{"compound": "Ba2MgAg4Ge3", "space_group": "P-4m2", "method": "ML-r2SCAN", "lowest plasmon [eV]": 11.0}
{"compound": "Ca-Sc-Au compound CaSc5Au6", "space_group": "#71", "method": "ML-r2SCAN", "lowest plasmon [eV]": 11.8}
{"compound": "Mg2CoB6 (magnesium cobalt boride)", "space_group": "#191", "method": "ML-r2SCAN", "lowest plasmon [eV]": 20.1}
{"compound": "V-Rh compound V3Rh", "space_group": "#223", "method": "ML-r2SCAN", "lowest plasmon [eV]": 10.3}
{"compound": "Cu12Zn3Si", "space_group": "P-1", "method": "ML-r2SCAN", "lowest plasmon [eV]": 13.4}
{"compound": "Sn2Y2Bi2S (tin yttrium bismuth sulfide)", "space_group": "#139", "method": "ML-r2SCAN+rVV10", "lowest plasmon [eV]": 14.6}
{"compound": "AlGa3Sn6W4N2", "space_group": "#160", "method": "ML-r2SCAN", "lowest plasmon [eV]": 16.6}
{"compound": "Cs3Zr2Cu7Sb6", "space_group": "Im-3", "method": "ML-r2SCAN", "lowest plasmon [eV]": 11.5}